Estimates, from a fitted model

# ML-estimated band gap [electron volts]; ML-estimated modulus of elasticity [GPa]; ML-estimated thermal conductivity [W/(m K)]
In0.23Ga0.77N 2.52 235 33.5
RbAg2PS3 2.85 33.3 0.399
Ti2AgInO6 2.80 162 2.17
gadolinium bismuth oxide (Gd4Bi2O9) 3.25 116 1.57
TbBrO 5.28 70 3.14
magnesium indium telluride (MgIn2Te4) 1.56 33.8 1.36
strontium oxide (Sr2O3) 4.17 107 2.75
CoBi(MoO3)3 1.01 164 2.79
I-4 MgLi2SiS4 4.22 51 4.65
TlTaSe3 0.43 41.7 0.65
zinc beryllium telluride (Zn0.85Be0.15Te) 2.55 65 4.97
Ge10H8 2.06 45.5 5.9
RuS1.9008O0.0192 1.38 315 17.8
Ba2.51Sr0.49CaSb2O9 4.12 133 1.81
zinc copper oxide (Zn0.06Cu1.94O) 2.37 27.9 3.98
monoclinic RbEuSiO4 (P21) 3.29 93 3.20